# Approximate values from a learned model for real and hypothetical materials

ZnAlSbTe [R3m, no. 160] / ML-HSE06 / predicted band-gap energy: 2.07 eV
Ag₂MgTiSe₄ [I4̄, no. 82] / ML-HSE06 / predicted band-gap energy: 1.98 eV
SrMgVF6 [P-31c] / ML-HSE06 / predicted band-gap energy: 3.66 eV
CsSrSbO₃ [P3, no. 143] / ML-GW (G₀W₀@r2SCAN) / predicted band-gap energy: 5.28 eV
Ac₂HgO₄ [C2/m, no. 12] / ML-DD-RSH-CAM with spin-orbit coupling / predicted band-gap energy: 4.84 eV
ZrGaBi [P63mc] / ML-HSE06 / predicted band-gap energy: 0.00 eV
Ti2RhSi2 [C2/m] / ML-HSE06 / predicted band-gap energy: 0.00 eV
BaHg2O2 [C2/c] / ML-HSE06 / predicted band-gap energy: 2.55 eV
ordered Sr₀.₆Ca₀.₄Nb₂O₆ [Pbam, no. 55] / ML-GW (G₀W₀@r2SCAN) / predicted band-gap energy: 3.86 eV
grossular garnet Ca₃Al₂Si₃O₁₂ / ML-DD-r2SCANH with spin-orbit coupling / predicted band-gap energy: 9.09 eV
LiCdOBr [Pmma] / ML-HSE06 / predicted band-gap energy: 3.15 eV
Mg₃Sc₂N₄ [P6₃/mmc, no. 194] / ML-DD-RSH-CAM / predicted band-gap energy: 2.53 eV
Cs6Pu3As4P2O24 [R-3m] / ML-HSE06 / predicted band-gap energy: 2.68 eV
Pa₅BeAg₂GeSe₈S [R3m, no. 160] / ML-HSE06 / predicted band-gap energy: 0.26 eV
Li₂Pb₂Se₃ [C2/m, no. 12] / ML-HSE06 with spin-orbit coupling / predicted band-gap energy: 1.09 eV
NaTm(SO₄)₂ [P2₁/m, no. 11] / ML-HSE06 (remark: 4f levels left out) / predicted band-gap energy: 7.85 eV
Mg₄HfN₄ [P1̄, no. 2] / ML-GW (G₀W₀@r2SCAN) / predicted band-gap energy: 2.79 eV
Ca₃GaN₃ [P6₃/m, no. 176] / ML-GW (G₀W₀@r2SCAN) / predicted band-gap energy: 2.03 eV
C₇H₁₃NO₂S₂ [P2₁, no. 4] / ML-HSE06 / predicted band-gap energy: 5.14 eV
Ru₅(PO₄)₄ [P1̄, no. 2] / ML-HSE06 / predicted band-gap energy: 1.64 eV
Ba₅ScSbTe₂O₁₅ [P1̄, no. 2] / ML-DD-RSH-CAM with spin-orbit coupling / predicted band-gap energy: 5.76 eV
LaNbPt₂Sn₂ [Pmn2₁, no. 31] / ML-HSE06 / predicted band-gap energy: 0.86 eV
Se7O6F30 [P-1] / ML-G0W0 with spin-orbit coupling / predicted band-gap energy: 8.21 eV
Pb₂BaO₂I₂ [C2/m, no. 12] / ML-DD-r2SCANH with spin-orbit coupling / predicted band-gap energy: 3.71 eV
ZnTcO₃F₃ [Ibam, no. 72] / ML-HSE06 / predicted band-gap energy: 4.01 eV
Nd₅GaGe₂O₁₃ [P2₁/m, no. 11] / ML-HSE06 (remark: 4f levels left out) / predicted band-gap energy: 5.36 eV
NiAs₂(NpO₄)₃ [P1̄, no. 2] / ML-HSE06 / predicted band-gap energy: 2.85 eV
GeC (germanium carbide) [F4̄3m, no. 216] / an ML model of an optimally tuned hybrid / predicted band-gap energy: 2.63 eV
PbCu2ZnTeS3 [Cm] / ML-HSE06 / predicted band-gap energy: 0.12 eV
SrCrP₂S₇ [C2, no. 5] / ML-HSE06 / predicted band-gap energy: 2.56 eV
Sc₂MnH₆ [Fm3̄m, no. 225] / ML-HSE06 / predicted band-gap energy: 0.00 eV
MgCuZn₂F₈ [P2₁/c, no. 14] / ML-HSE06 / predicted band-gap energy: 4.95 eV